Values estimated by a neural network (not calculations)

ML-r2SCAN+rVV10 run on SrY2ThTe6 (space group C2/m) finished: energy separation between the two highest valence bands = 0.024 eV
ML-r2SCAN+rVV10 shifted to the HSE06 gap run on monoclinic Ag₂HgSiSe₃S (space group Cm) finished: n(589 nm) = 3.06
ML-r²SCAN run on orthorhombic Ca₃Ga₂TcNi₂Ge₄Pd₃ (space group Immm) finished: R(450 nm) = 47.3 %
ML-r²SCAN run on hexagonal Sm₃MnAlS₇ (space group P6₃) finished: frequency of the uppermost LO branch as q → 0 = 487 cm⁻¹
ML-r2SCAN+rVV10 shifted to the HSE06 gap run on monoclinic Mg₅PbBr₁₂ (space group C2/m) finished: predicted energy difference ΔE (absorption onset minus band gap) = 0.226 eV
ML-r²SCAN run on Hg2TeBr3 (space group P21/c) finished: r2SCAN E_g w/o SOC = 2.23 eV
ML-r²SCAN run on Nb4InNa2Bi (space group P-6m2) finished: root mean square (RMS) electron velocity on the Fermi surface = 3.41 ×10⁵ m/s
ML-r2SCAN+U+rVV10 shifted to the HSE06 gap run on RbAgSCl6 (space group P312) finished: index of refraction along c at a wavelength of 589 nm = 1.96
ML-r²SCAN run on Mo8O5 (space group P-4m2) finished: energy by which FM order is favored over the best competing order = -7 meV per magnetic atom
ML-r2SCAN+rVV10 shifted to the HSE06 gap run on monoclinic KTaOBr₄ (space group C2) finished: static electronic birefringence = 0.164
ML-r²SCAN run on rhombohedral YScZnIn₂₁Pd₁₀ (space group R3̄m) finished: crystallographic density D_x = 8.22 g/cm3
ML-r²SCAN run on tetragonal ScRhPtIn (space group I4̄m2) finished: 44 component of the elastic stiffness tensor in Voigt notation = 85.6 GPa
ML-r²SCAN run on hexagonal SmRu₃B₂ (space group P6/mmm) finished: optical dielectric constant (imaginary part, 633 nm) = 14.1
ML-r²SCAN run on NZn2 (space group C2/m) finished: density of electronic states at ε_F = 0.130 per eV per atom
ML-r²SCAN run on tetragonal NbO(AsO₄) (space group P4̄2₁m) finished: crystallographic density D_x = 4.44 g/cm3
ML-r²SCAN run on tetragonal CaIr₂In₂ (space group P4/nmm) finished: imaginary part of the interband dielectric function at 5 eV = 4.94